Rough figures, taken from calculations and perturbed at random.

What does approximate r2SCAN with HSE06 band edges give for the ΦBp of a Ti2AlC contact to Si (110) (remark: this method failed its lab check)? 0.25 eV.
For the ZrN (100) [Fm-3m]/Na3Sb (0001) [P63/mmc] interface (remark: this method failed a lab check: a barrier's change between two metals on one substrate), the ΦBp at the approximate r2SCAN+rVV10 with HSE06 band edges level of theory is about 1.17 eV.
Using approximate r2SCAN+rVV10 with HSE06 band edges, we find that the ΦBp for the V2AlC (0001) [P63/mmc]/CuSbS2 (001) [Pnma] interface (remark: this method failed a lab check: a barrier's change between two metals on one substrate) is about 1.38 eV.
With the approximate r2SCAN with HSE06 band edges functional, the ΦBp for a TaGe2 contact to Cd2SeTe (110) (remark: this method failed a lab check: a barrier's change between two contacts on one III–V crystal; this method failed a lab check: a barrier's change between two nitrides or other such compounds on Si or Ge) works out to 1.11 eV.
Our approximate r2SCAN with HSE06 band edges estimate of the ΦBp for an AuGa2 contact to 3C-SiC (001) (remark: this method failed its lab check) is about 2.08 eV.
Note on P-3m1 Sc2C(01-11) on P-31m Li2ZrF6(10-10) (remark: this method failed a lab check: a barrier's change between two metals on one substrate): ΦBp with approximate r2SCAN+rVV10 with HSE06 band edges is 8.1 eV.
